Estimates, from a fitted model

# ML-estimated conduction-band effective mass [m₀]; ML-estimated hardness [HV]; ML-estimated Debye temperature [K]
Ag3BiCl6: 0.81 41.7 134
P63/m C0.8B0.2Br3: 2.30 88 121
Zn0.86Mn0.14S: 0.55 223 322
InAs0.27Sb0.73: 0.0166 292 215
Sc2Se3: 0.52 353 297
MgZnTeS: 0.207 187 255
BiTeF: 0.227 147 151
AgSe: 0.287 51 152
NaZnGaSb2: 0.166 208 192
CeAlSb2: 0.92 379 228
HgB2Se4: 0.269 297 219
Pb0.16Sn0.84Se: 0.117 66 198
AgScS2: 0.80 197 264
Rb2MoCl6: 5.1 117 162
Cd1.45La1.1Ti0.09Sn0.36O4: 0.438 590 353
NdP0.99As0.01S4: 1.90 244 272